ScFeP (210) surface (#62) | ML-r2SCAN+rVV10 | surface energy γ: 1.78 J/m²
monoclinic SrBi₂O₄(100)/trigonal Li₂CeP₂(0001) stack | ML-r2SCAN+rVV10 with HSE06 band edges | valence band lineup (SrBi₂O₄ measured from Li₂CeP₂): -1.78 eV
CuAu(101)/zircon-type YVO₄(100) stack | ML-r2SCAN+rVV10 with HSE06 band edges | Schottky barrier to the conduction band: 0.49 eV
amorphous B₀.₄₉Si₀.₂₃K₀.₂₂Al₀.₀₆O₁.₃₉₅ | ML-r2SCAN+rVV10 (remark: a learned potential made the glass) | ΔEf: -2.67 eV/atom